Values estimated by a neural network for known or invented materials (not simulated directly):

| compound | space group | case | functional | remark | result |
|---|---|---|---|---|---|
| Na2MnO2 | Immm | interstitial Ag | an ML model of the study of a defect (r²SCAN, against HSE06's band edges) | further charges may be stable | defect formation energy E$_f$ (E$_F$ at midgap, most favorable chemical potentials) 2.18 eV |
| Lu2 O11 Ti4 | C2/c, monoclinic | substitutional chlorine on the oxygen site, in the growth that favours it most | ML-r²SCAN with HSE06 band edges | further charges may be stable | formation energy with the Fermi level at midgap 0.50 eV |
| Bi1 Mg1 Sb1 Sr2 | Cmc2$_1$, orthorhombic | substitutional tin on the magnesium site, in the growth that favours it most | ML-r²SCAN+rVV10 with HSE06 band edges | further charges may be stable | formation energy with the Fermi level at midgap 1.16 eV |
| B1 La1 O5 Si1 | P3$_1$, trigonal | substitutional fluorine on the oxygen site, in the growth that favours it most | ML-r²SCAN with HSE06 band edges | further charges may be stable | formation energy with the Fermi level at midgap 0.53 eV |
| indium sulphide (In$_2$S$_3$) | Pnma, orthorhombic | sulfur interstitial, in the growth that favours it most | ML-r²SCAN+rVV10 with HSE06 band edges | further charges may be stable | formation energy with the Fermi level at midgap 1.19 eV |
| LaTaO4 | P21/c | Tm on La's site, in the growth that favours it most | ML-r²SCAN with HSE06 band edges | further charges may be stable | formation energy with the Fermi level at midgap 0.47 eV |
| B1 Ba1 Bi1 S4 | C2/m, monoclinic | substitutional potassium on the barium site, in the growth that favours it most | ML-r²SCAN with HSE06 band edges | further charges may be stable | formation energy with the Fermi level at midgap -0.14 eV |
| In1 Li1 S5 Zn3 | I$\bar{4}$, tetragonal | substitutional phosphorus on the sulfur site | an ML model of the study of a defect (r²SCAN+rVV10, against HSE06's band edges, with one trapped carrier's self-interaction removed) | further charges may be stable | defect formation energy E$_f$ (E$_F$ at midgap, most favorable chemical potentials) 1.15 eV |
| bismuth(III) telluride (Bi$_2$Te$_3$) | R$\bar{3}$m, rhombohedral | substitutional thulium on the bismuth site, in the growth that favours it most | ML-r²SCAN+rVV10 with HSE06 band edges | further charges may be stable | formation energy with the Fermi level at midgap 0.15 eV |
| magnesium dititanate (MgTi$_2$O$_5$) | Cmcm, orthorhombic | substitutional aluminum on the titanium site, in the growth that favours it most | ML-r²SCAN with HSE06 band edges | further charges may be stable | formation energy with the Fermi level at midgap 0.89 eV |
| magnesium orthogermanate (Mg$_2$GeO$_4$) | Fd$\bar{3}$m, cubic | substitutional fluorine on the oxygen site | an ML model of the study of a defect (r²SCAN, against HSE06's band edges) | further charges may be stable | defect formation energy E$_f$ (E$_F$ at midgap, most favorable chemical potentials) 0.59 eV |
| Na3 Se4 Sn1 | P$\bar{4}$3m, cubic | sodium-on-tin antisite, in the growth that favours it most | ML-r²SCAN with HSE06 band edges | further charges may be stable | formation energy with the Fermi level at midgap 2.00 eV |
| Br3 Li6 N1 | Ibca, orthorhombic | substitutional silver on the lithium site, in the growth that favours it most | ML-r²SCAN with HSE06 band edges | further charges may be stable | formation energy with the Fermi level at midgap 1.19 eV |
| La1 Pa1 Se4 | R$\bar{3}$m, rhombohedral | lanthanum-on-selenium antisite, in the growth that favours it most | ML-r²SCAN with HSE06 band edges | further charges may be stable | formation energy with the Fermi level at midgap 2.47 eV |
| ordered MgTe$_{0.5}$Se$_{0.5}$ | Cm, monoclinic | substitutional nitrogen on the selenium site, in the growth that favours it most | ML-r²SCAN+rVV10 with HSE06 band edges | further charges may be stable | formation energy with the Fermi level at midgap 1.12 eV |
| Na1 Nb1 S2 | P6$_3$/mmc, hexagonal | interstitial hydrogen atom | an ML model of the study of a defect (r²SCAN+rVV10, against HSE06's band edges) | further charges may be stable | defect formation energy E$_f$ (E$_F$ at midgap, most favorable chemical potentials) 1.74 eV |
| Lu2In3P5 | R3m | Lu on P's site, in the growth that favours it most | ML-r²SCAN with HSE06 band edges | further charges may be stable | formation energy with the Fermi level at midgap 3.11 eV |
| barium titanium oxide (BaTiO$_3$) | C222$_1$, orthorhombic | substitutional fluorine on the oxygen site, in the growth that favours it most | ML-r²SCAN with HSE06 band edges | further charges may be stable | formation energy with the Fermi level at midgap -1.73 eV |
| Ba2 Ge1 O3 | Pm, monoclinic | germanium interstitial, in the growth that favours it most | ML-r²SCAN+rVV10 with HSE06 band edges | further charges may be stable | formation energy with the Fermi level at midgap 3.11 eV |
| Ca5 Ga6 O14 | Cmc2$_1$, orthorhombic | substitutional nickel on the gallium site | an ML model of the study of a defect (r²SCAN, against HSE06's band edges) | further charges may be stable | defect formation energy E$_f$ (E$_F$ at midgap, most favorable chemical potentials) 0.92 eV |
| Ba1 Mg2 Si3 Sr3 | P$\bar{1}$, triclinic | silicon vacancy, in the growth that favours it most | ML-r²SCAN with HSE06 band edges | further charges may be stable | formation energy with the Fermi level at midgap 0.69 eV |
| Au1 Sc1 Sn1 | F$\bar{4}$3m, cubic | substitutional barium on the gold site, in the growth that favours it most | ML-r²SCAN with HSE06 band edges | further charges may be stable | formation energy with the Fermi level at midgap 5.85 eV |
| Sb3 Sc1 Te6 | R$\bar{3}$m, rhombohedral | substitutional oxygen on the antimony site | an ML model of the study of a defect (r²SCAN+rVV10, against HSE06's band edges) | further charges may be stable | defect formation energy E$_f$ (E$_F$ at midgap, most favorable chemical potentials) 2.05 eV |
| In2 O5 Sr2 | Ima2, orthorhombic | substitutional nitrogen on the oxygen site, in the growth that favours it most | ML-r²SCAN with HSE06 band edges | further charges may be stable | formation energy with the Fermi level at midgap 2.56 eV |
| ordered Sc$_{0.125}$Ga$_{0.875}$N | Cm, monoclinic | substitutional zirconium on the gallium site, in the growth that favours it most | ML-r²SCAN with HSE06 band edges | further charges may be stable | formation energy with the Fermi level at midgap 0.41 eV |
| Ag1 Cd2 In1 S4 | Pmn2$_1$, orthorhombic | silver vacancy, in the growth that favours it most | ML-r²SCAN with HSE06 band edges | further charges may be stable | formation energy with the Fermi level at midgap 0.75 eV |
| Ga1 Mg2 N4 V1 | Pmn2$_1$, orthorhombic | gallium interstitial, in the growth that favours it most | ML-r²SCAN with HSE06 band edges | further charges may be stable | formation energy with the Fermi level at midgap 3.66 eV |
| AgOs(PO4)2 | C2/m | Ir on O's site, in the growth that favours it most | ML-r²SCAN with HSE06 band edges | further charges may be stable | formation energy with the Fermi level at midgap 4.38 eV |
| ordered GaSb$_{0.125}$As$_{0.875}$ | F$\bar{4}$3m, cubic | substitutional selenium on the antimony site, in the growth that favours it most | ML-r²SCAN with HSE06 band edges | further charges may be stable | formation energy with the Fermi level at midgap 0.07 eV |
| Al4 Be1 S13 Si2 Tl4 | I$\bar{4}$c2, tetragonal | substitutional chlorine on the sulfur site | an ML model of the study of a defect (r²SCAN, against HSE06's band edges, with one trapped carrier's self-interaction removed) | further charges may be stable | defect formation energy E$_f$ (E$_F$ at midgap, most favorable chemical potentials) 0.59 eV |
| Au1 Mn1 O2 | P6$_3$/mmc, hexagonal | manganese vacancy, in the growth that favours it most | ML-r²SCAN with HSE06 band edges | further charges may be stable | formation energy with the Fermi level at midgap 2.90 eV |